Approximate values from a learned model for materials that may not exist

compound, space group, theory, ionic permittivity
Ba₂Na₂Pu₂CoP₄O₁₈, "P2₁/c, No. 14", ML-r²SCAN+U and HSE06, 7.1
KPrMo₂O₈, "C2/c, No. 15", ML-DFT-r2SCAN, 7.4
Cs₃Mn₃Fe₁₀P₁₂O₅₀, "Cm, No. 8", ML-r²SCAN+U and HSE06, 6.8
RbBr₃PO₃F, "P2₁/c, No. 14", ML-r²SCAN and r²SCAN+rVV10, 2.21